# Values estimated by a neural network (not calculations)

| formula | symmetry | case | theory | adsorption energy of O by r2SCAN [eV] |
|---|---|---|---|---|
| Ta2YN | P4/nmm | (001) surface plane | ML-r²SCAN | -1.46 |